These calculated values have been blurred a little, so none is exact.

The approximate DFT-r2SCAN data give the energy barrier for three-dimensional migration for Cu_{i} migration in diamond-cubic carbon (charge state 0, unpaired electrons: 1) as about 0.4 eV.
The predicted energy barrier for three-dimensional migration for Cr_{i} migration in zinc-blende gallium arsenide (charge state +1, unpaired electrons: 5), using approximate DFT-r2SCAN, is about 0.2 eV.
The predicted migration barrier along [0 0 1] for Zr-vacancy-assisted migration of Zr-site Sc in monoclinic zirconia (charge state -5) (remark: The guest and the vacancy have formal charges of one sign, so they may repel, and be kept together only by the definition), using approximate DFT-HSE06, is 2.31 eV.
The approximate DFT-r2SCAN energy barrier for three-dimensional migration for Ti-vacancy-assisted migration of Ti-site Ni in rock-salt titanium carbide (remark: The search reached its limit of time before it had tried every likely hop, so a lower path is likelier than usual; The C atoms round a vacancy of Ti can bond to each other in many ways, of which a search meets only some) is 5.9 eV.
Our approximate DFT-HSE06 estimate of the migration barrier within the (0 0 1) plane for La-vacancy-assisted migration of La-site Be in hexagonal lanthanum oxide (charge state -4) (remark: The guest and the vacancy have formal charges of one sign, so they may repel, and be kept together only by the definition) is 0.38 eV.
The approximate DFT-HSE06 prediction for the migration barrier within the (0 0 1) plane of Si_{i} migration in hexagonal boron nitride (charge state 0, unpaired electrons: 2) is 0.08 eV.
Within approximate DFT-HSE06, the migration barrier along [0 0 1] for Ti_{i} migration in zircon-type ZrSiO4 (charge state +4) (remark: In r2SCAN a form with the displaced host atom further from the guest, or the host further rearranged, lies up to 0.6 eV below the lowest compact form) comes to 0.64 eV.
Question: For H_{i} migration in zinc-blende boron arsenide (charge state +1), what is the energy barrier for three-dimensional migration in approximate DFT-HSE06? Answer: about 0.68 eV.
Here the migration barrier within the (0 0 1) plane for K_{i} migration in corundum alumina (charge state +1) is given by approximate DFT-r2SCAN as 2.95 eV.
The predicted migration barrier within the (0 0 1) plane for Mo migration by the interstitial mechanism in WS2 (P63/mmc, bulk 2H, charge +1, unpaired electrons: 5) (remark: r2SCAN's barrier changed by -0.10 eV from the smaller supercell to the larger, so it may not be converged in the cell's size), using approximate DFT-r2SCAN, is about 0.44 eV.
Property: migration barrier within the (0 0 1) plane; system: B migration by the vacancy mechanism in YOF (R-3m, rhombohedral, on Y's site, paired with a vacancy of Y, charge -3) (remark: The lowest form's or the saddle's largest moves, in the smaller cell and then in HSE06, add up to over 0.8 Å, so HSE06's value is less sure); approximate DFT-r2SCAN value: 3.11 eV.
Using approximate DFT-HSE06, we find that the energy barrier for three-dimensional migration for B_{i} migration in rock-salt magnesium oxide (charge state +3) is about 2.9 eV.
[approximate DFT-r2SCAN] The migration barrier along [0 1 0] for Sn_{i} migration in θ-alumina (charge state 0) is about 0.36 eV.
Going by approximate DFT-r2SCAN, the energy barrier for three-dimensional migration for Ru-vacancy-assisted migration of Ru-site Si in hcp ruthenium should be 1.46 eV.
For Ga migration by the interstitial mechanism in BN (F-43m, zinc-blende, charge +1), the energy barrier for three-dimensional migration expected from approximate DFT-r2SCAN is 5.84 eV.
Next is In migration by the interstitial mechanism in HfO2 (Pca21, polar orthorhombic, charge +3) (remark: r2SCAN's barrier changed by +0.53 eV from the smaller supercell to the larger, so it may not be converged in the cell's size), where approximate DFT-r2SCAN puts the migration barrier along [0 0 1] at 2.43 eV.
For As_{i} migration in tetragonal strontium titanate (charge state +5), the energy barrier for three-dimensional migration at the approximate DFT-r2SCAN level of theory is 1.93 eV.
